Machine-learning estimates, not calculations

compound; space group; system; method; result
cubic boron arsenide; F-43m; complex of Ge substituting for B and Mn substituting for B (Ge_B–Mn_B); ML-predicted HSE; pair binding energy (positive means attraction) for p-type limit, EF = Ev -0.01 eV
alpha-quartz SiO2; P3221; C on Si's site next to interstitial Fe; estimated HSE; pair binding energy (positive means attraction) for C_Si^2- + Fe_i^0 → (C_Si–Fe_i)^2- 2.2 eV
α-gallium nitride; -; complex of Si substituting for N and Na in an interstitial position (Si_N–Na_i); surrogate HSE; pair binding energy (positive means attraction) for neutral pair from neutral constituents 2.49 eV
cubic cerium dioxide; -; complex of Ba substituting for Ce and Te substituting for O (Ba_Ce–Te_O); estimated HSE; pair binding energy (positive means attraction) for Ba_Ce^2- + Te_O^2+ → (Ba_Ce–Te_O)^0 1.42 eV
magnesium oxide; Fm-3m; complex of Al substituting for Mg and As substituting for O (Al_Mg–As_O); ML-HSE; pair binding energy (positive means attraction) for neutral pair from neutral constituents 4.51 eV
2H-MoS2; P63/mmc; Cl on S's site next to Sb on Mo's site; ML-HSE; pair binding energy (positive means attraction) for Cl_S^0 + Sb_Mo^- → (Cl_S–Sb_Mo)^- 0.23 eV
α-quartz germania; P3_121; complex of Mg substituting for Ge and Zn substituting for Ge (Mg_Ge–Zn_Ge); ML-estimated HSE; pair binding energy (positive means attraction) for Mg_Ge^0 + Zn_Ge^2- → (Mg_Ge–Zn_Ge)^2- 1.21 eV
zinc-blende GaAs; F-43m; Nb on Ga's site next to interstitial Ni; estimated HSE; pair binding energy (positive means attraction) for Nb_Ga^0 + Ni_i^0 → (Nb_Ga–Ni_i)^0 0.29 eV
rhombohedral LaAlO3; R-3c; Sr on La's site next to interstitial Cu; surrogate HSE; pair binding energy (positive means attraction) for Sr_La^- + Cu_i^- → (Sr_La–Cu_i)^2- 0.07 eV
diamond cubic Si; Fd-3m; Au on Si's site next to interstitial Cu; surrogate HSE; pair binding energy (positive means attraction) for Au_Si^- + Cu_i^+ → (Au_Si–Cu_i)^0 0.87 eV
θ-aluminum oxide; -; complex of La substituting for Al and H in an interstitial position (La_Al–H_i); estimated HSE; pair binding energy (positive means attraction) for La_Al^0 + H_i^+ → (La_Al–H_i)^+ 0.37 eV
wurtzite AlN; P63mc; Ti on Al's site next to interstitial Li; ML-HSE; pair binding energy (positive means attraction) for Ti_Al^+ + Li_i^+ → (Ti_Al–Li_i)^2+ -0.47 eV
IGZO; P2/m; complex of a missing In atom and a missing Zn atom (v_In–v_Zn), long-range-ordered alloy; ML-estimated HSE; pair binding energy (positive means attraction) for v_In^0 + v_Zn^2- → (v_In–v_Zn)^2- 0.77 eV
monoclinic hafnia; -; complex of Sn substituting for Hf and Na in an interstitial position (Sn_Hf–Na_i); surrogate HSE; pair binding energy (positive means attraction) for EF = Ev + Eg/2 0.19 eV
2H-WSe2; P63/mmc; Ti on W's site next to a vacancy of Se; estimated HSE; pair binding energy (positive means attraction) for Ti_W^2- + v_Se^0 → (Ti_W–v_Se)^2- 0.22 eV
zinc-blende Si0.5Ge0.5; F-43m; complex of K substituting for Si and P substituting for Si (K_Si–P_Si), long-range-ordered alloy; ML-predicted HSE; pair binding energy (positive means attraction) for n-type limit, EF = Ec 0.96 eV
sphalerite zinc selenide; -; complex of Ag substituting for Zn and N in an interstitial position (Ag_Zn–N_i); ML-predicted HSE; pair binding energy (positive means attraction) for Ag_Zn^0 + N_i^+ → (Ag_Zn–N_i)^+ 0.74 eV
HfSiO4; I41/amd; interstitial Fe next to interstitial H; ML-HSE; pair binding energy (positive means attraction) for p-type limit, EF = Ev -1.35 eV
ordered Hf0.5Zr0.5O2; Pc; complex of Ta substituting for Hf and W substituting for Hf (Ta_Hf–W_Hf), long-range-ordered alloy; estimated HSE; pair binding energy (positive means attraction) for Ta_Hf^0 + W_Hf^2- → (Ta_Hf–W_Hf)^2- 0.46 eV
hexagonal lanthana; -; complex of Cl substituting for O and Zn substituting for La (Cl_O–Zn_La); estimated HSE; pair binding energy (positive means attraction) for EF = Ev + Eg/2 1.36 eV
zinc-blende CdTe; F-43m; F on Te's site next to W on Cd's site; ML-predicted HSE; pair binding energy (positive means attraction) for neutral pair from neutral constituents 0.66 eV
ZnTe; F-43m; Nb on Zn's site next to interstitial Ni; ML-estimated HSE; pair binding energy (positive means attraction) for Nb_Zn^+ + Ni_i^+ → (Nb_Zn–Ni_i)^2+ -0.18 eV
4H-silicon carbide; P6_3mc; complex of Cu substituting for Si and Fe in an interstitial position (Cu_Si–Fe_i); ML-estimated HSE; pair binding energy (positive means attraction) for p-type limit, EF = Ev 1.44 eV
cubic scandia; -; complex of Mo substituting for Sc and Ti substituting for Sc (Mo_Sc–Ti_Sc); ML-HSE; pair binding energy (positive means attraction) for Mo_Sc^0 + Ti_Sc^0 → (Mo_Sc–Ti_Sc)^0 0.27 eV
cubic indium(III) oxide; -; complex of S substituting for O and Mn in an interstitial position (S_O–Mn_i); ML-predicted HSE; pair binding energy (positive means attraction) for S_O^0 + Mn_i^2+ → (S_O–Mn_i)^2+ 0.1 eV
h-BN; P63/mmc; C on N's site next to interstitial Li; estimated HSE; pair binding energy (positive means attraction) for n-type limit, EF = Ec 0.77 eV
monoclinic gallium(III) oxide; -; complex of B substituting for Ga and H in an interstitial position (B_Ga–H_i); estimated HSE; pair binding energy (positive means attraction) for B_Ga^0 + H_i^+ → (B_Ga–H_i)^+ 0.57 eV
wurtzite ZnO; P63mc; Cu on Zn's site next to interstitial O; ML-HSE; pair binding energy (positive means attraction) for Cu_Zn^0 + O_i^+ → (Cu_Zn–O_i)^+ 0.62 eV
zirconium silicate; I4_1/amd; complex of Ga substituting for Si and Li substituting for Si (Ga_Si–Li_Si); ML-predicted HSE; pair binding energy (positive means attraction) for Ga_Si^- + Li_Si^+ → (Ga_Si–Li_Si)^0 0.62 eV
rutile titanium dioxide; -; complex of Sn substituting for Ti and Zn substituting for Ti (Sn_Ti–Zn_Ti); ML-predicted HSE; pair binding energy (positive means attraction) for Sn_Ti^0 + Zn_Ti^+ → (Sn_Ti–Zn_Ti)^+ 0.08 eV
beta-silicon nitride; P6_3/m; complex of Ga substituting for Si and Sn substituting for Si (Ga_Si–Sn_Si); surrogate HSE; pair binding energy (positive means attraction) for EF = Ev + Eg/2 -0.09 eV
sinoite (disilicon dinitride oxide); -; complex of Cu substituting for Si and H in an interstitial position (Cu_Si–H_i); surrogate HSE; pair binding energy (positive means attraction) for Cu_Si^3- + H_i^- → (Cu_Si–H_i)^4- -1.21 eV